| Formula | Functional | Remark | Formation energy [eV/atom] |
|---|---|---|---|
| amorphous Si62Na38 oxide | ML-r²SCAN+rVV10 | a learned potential made the glass | -2.8 |
| melt-quenched amorphous Sn$_{0.74}$Te$_{0.15}$In$_{0.11}$O$_{1.95}$ | ML-r²SCAN+rVV10 | a learned potential made the glass | -1.7 |
| melt-quenched amorphous Si$_{0.15}$As$_{0.04}$Se$_{0.81}$ | ML-r²SCAN+rVV10 | a learned potential made the glass | -0.1 |
| melt-quenched amorphous Si$_{0.47}$Ca$_{0.19}$B$_{0.18}$Ti$_{0.16}$O$_{1.72}$ | ML-r²SCAN+rVV10 | a learned potential made the glass | -3.0 |
| melt-quenched amorphous Hf$_{0.51}$Si$_{0.19}$Sr$_{0.16}$Y$_{0.14}$O$_{1.77}$ | ML-r²SCAN+rVV10 | a learned potential made the glass | -3.6 |
| melt-quenched amorphous Zr$_{0.56}$Si$_{0.44}$O$_2$ | ML-r²SCAN+rVV10 | a learned potential made the glass | -3.3 |
| amorphous Si48La42Ti10 oxide | ML-r²SCAN+rVV10 | a learned potential made the glass | -3.4 |
| amorphous C38Fe18N14Ge30 at 2.329 g/cm³ | ML-r²SCAN+rVV10 | a learned potential made the glass | 0.3 |
| amorphous Ni59Ta20Mg12Y9 oxide | ML-r²SCAN+rVV10 | a learned potential made the glass | -2.4 |
| melt-quenched amorphous Ti$_{0.33}$B$_{0.67}$ (density 2.425 g/cm³) | ML-r²SCAN+rVV10 | a learned potential made the glass | -0.4 |
| amorphous Hf76Al19Ti5 oxide | ML-r²SCAN+rVV10 | a learned potential made the glass | -3.6 |
| melt-quenched amorphous B$_{0.52}$Hf$_{0.48}$O$_{1.74}$ | ML-r²SCAN+rVV10 | a learned potential made the glass | -3.2 |
| melt-quenched amorphous Sc$_{0.6}$C$_{0.18}$N$_{0.18}$H$_{0.04}$ (density 1.800 g/cm³) | ML-r²SCAN+rVV10 | a learned potential made the glass | -0.9 |
| amorphous Si83Pd17 oxynitride with 39% N | ML-r²SCAN+rVV10 | a learned potential made the glass | -1.9 |
| amorphous Y62Zn27B11 oxide | ML-r²SCAN+rVV10 | a learned potential made the glass | -3.2 |
| amorphous Zn13Se61S26 | ML-r²SCAN+rVV10 | a learned potential made the glass | -0.1 |
| amorphous Ni70Si26Lu4 | ML-r²SCAN | a learned potential made the glass | -0.4 |
| melt-quenched amorphous Si$_{0.64}$Ca$_{0.19}$Zr$_{0.09}$Na$_{0.08}$O$_{1.69}$ | ML-r²SCAN+rVV10 | a learned potential made the glass | -3.1 |
| amorphous Si75B19Ta6 | ML-r²SCAN | a learned potential made the glass | 0.3 |
| melt-quenched amorphous La$_{0.41}$Zr$_{0.31}$Al$_{0.28}$O$_{1.66}$ | ML-r²SCAN+rVV10 | a learned potential made the glass | -3.6 |
| melt-quenched amorphous carbon-hydrogen (56 at.% C and 44 at.% H, density 1.679 g/cm³) | ML-r²SCAN+rVV10 | a learned potential made the glass | 0.1 |
| a-Fe$_{0.36}$Co$_{0.35}$B$_{0.29}$ | ML-r²SCAN | a learned potential made the glass | 0.0 |
| a-Ca$_{0.72}$Ti$_{0.19}$Cu$_{0.09}$ | ML-r²SCAN | a learned potential made the glass | 0.1 |
| amorphous Ge36Se29Te35 | ML-r²SCAN+rVV10 | a learned potential made the glass | -0.1 |
| melt-quenched amorphous Hf$_{0.75}$Ba$_{0.25}$O$_{1.75}$ | ML-r²SCAN+rVV10 | a learned potential made the glass | -3.7 |
| amorphous Cu46Zr33W15Ti6 | ML-r²SCAN | a learned potential made the glass | 0.1 |
| amorphous Ag23Te77 | ML-r²SCAN+rVV10 | a learned potential made the glass | 0.1 |
| a-Ca$_{0.61}$Y$_{0.23}$B$_{0.16}$ | ML-r²SCAN | a learned potential made the glass | 0.0 |
| amorphous In70Sn20Al10 oxide | ML-r²SCAN+rVV10 | a learned potential made the glass | -1.9 |
| melt-quenched amorphous Ag$_{0.07}$Sb$_{0.37}$Se$_{0.56}$ | ML-r²SCAN+rVV10 | a learned potential made the glass | -0.2 |
| melt-quenched amorphous Te$_{0.44}$La$_{0.39}$Si$_{0.17}$O$_{1.8}$ | ML-r²SCAN+rVV10 | a learned potential made the glass | -2.4 |
| melt-quenched amorphous Si$_{0.4}$Al$_{0.35}$Hf$_{0.25}$O$_{1.82}$ | ML-r²SCAN+rVV10 | a learned potential made the glass | -3.2 |